Approximate values from a learned model for materials that may not exist.

| crystal | method | remark | work of separation [J/m²] |
|---|---|---|---|
| C40-structured TaSi₂ (101̄1)–Pd (001) interface | ML-r2SCAN+rVV10 | this method failed a lab check | 4.5 |
| Mo-terminated CuAl2-structured Mo₂B (001)–Al (001) interface | ML-r2SCAN+rVV10 | this method failed a lab check | 4.2 |
| aluminium diboride-structured ScB₂ (101̄1)–TiAl (101) interface | ML-r2SCAN+rVV10 | this method failed a lab check | 3.2 |
| CuAl2-structured Ta₂Si (101)–Ir (001) interface | ML-r2SCAN+rVV10 | this method failed a lab check | 5.9 |
| B-type pentoxide-structured Nb₂O₅ (111)–Al (111) interface | ML-r2SCAN+rVV10 | this method failed a lab check | 1.1 |
| orthorhombic perovskite-structured LaInO₃ (001)–Al (111) interface | ML-r2SCAN+rVV10 | this method failed a lab check | 1.8 |
| scheelite-structured CaWO₄ (112)–Ni (111) interface | ML-r2SCAN+rVV10 | this method failed a lab check | 0.9 |
| B-terminated aluminium diboride-structured TiB₂ (0001)–Pd (111) interface | ML-r2SCAN+rVV10 | this method failed a lab check | 4.5 |
| zircon-structured YPO₄ (100)–K (110) interface | ML-r2SCAN+rVV10 | this method failed a lab check | 0.5 |
| TiSi₂ (111) (C54 type)–W (110) interface | ML-r2SCAN+rVV10 | this method failed a lab check | 4.3 |
| B-terminated aluminium diboride-structured VB₂ (0001)–Sc (0001) interface | ML-r2SCAN+rVV10 | this method failed a lab check | 5.6 |
| rutile-structured ZnF₂ (110)–Ir (111) interface | ML-r2SCAN+rVV10 | this method failed a lab check | 0.7 |
| antifluorite-structured Li₂O (110)–Tl (0001) interface | ML-r2SCAN+rVV10 | this method failed a lab check | 0.6 |
| pseudobrookite-structured Ta₃N₅ (110)–Ca (111) interface | ML-r2SCAN+rVV10 | this method failed a lab check | 1.9 |
| Sn(100) on SrHfO3(001) (orthorhombic perovskite structure) | ML-r2SCAN+rVV10 | this method failed a lab check | 0.8 |
| wurtzite-structured GaN (101̄0)–Pd (111) interface | ML-r2SCAN+rVV10 | this method failed a lab check | 2.4 |